Estimated by a model fitted to DFT

1. wurtzite AlN in P63mc, Sc on the Al sublattice with substitutional Y on the Al site as its nearest neighbour: ML-estimated HSE06 energy released by the reaction Sc_Al(0) + Y_Al(+1) → Sc_Al–Y_Al(+1) 0 eV
2. 4H-SiC, Be_Si-N_i complex: ML-predicted HSE06 fixed-charge binding energy for Be_Si(0) + N_i(+1) → Be_Si–N_i(+1) 3.28 eV
3. diamond, Be substituting for C paired with substitutional In on the C sublattice: ML-predicted HSE06 equilibrium binding energy at mid-gap 3.14 eV
4. monoclinic ZrO2, Mn in place of one Zr atom paired with substitutional N on the O sublattice: ML-estimated HSE06 binding energy of the neutral pair 1.15 eV
5. Si, Hf in interstitial configuration with charge +4, diamond-cubic: estimated HSE06 kinetic barrier to long-range diffusion 1.99 eV
6. fluorite CaF2, Zr on Ca's site next to interstitial Ca: ML-estimated HSE06 (remark: shallow levels aren't counted) ε(+2/+1) above the valence band maximum 7.91 eV
7. fluorite-type CoSi2, Mg_Si bound to a nearest-neighbour Si vacancy: ML-estimated r2SCAN hopping barrier for long-range diffusion 1.97 eV
8. monoclinic HfO2, iron replacing a hafnium atom paired with lutetium substituting for hafnium: ML-estimated HSE06 (remark: shallow levels aren't counted) thermodynamic 0/-1 level above the valence band 0.97 eV
9. zinc-blende AlAs, nearest-neighbor pair of lithium replacing an aluminum atom and a F_As substitution: ML-estimated HSE06 complex binding energy for total charge 0 2.59 eV
10. wurtzite GaN, chlorine replacing a nitrogen atom next to oxygen on the nitrogen site: estimated HSE06 (remark: shallow levels aren't counted) +3/+1 charge-state transition energy above the VBM 2.5 eV
11. SiGe, ordered as zinc blende (the real alloy is random), nearest-neighbour pair of the S_Ge substitutional defect and the Al-on-Si substitution: ML-predicted HSE06 binding energy (positive if they attract) (Al_Si(-1) + S_Ge(+1) → Al_Si–S_Ge(0)) 0.96 eV
12. hexagonal BN, nearest-neighbour configuration of a single Ca atom replacing B and the Li-on-B substitution: estimated HSE06 (remark: shallow levels aren't counted) transition level above valence band (-1/-2) 3.36 eV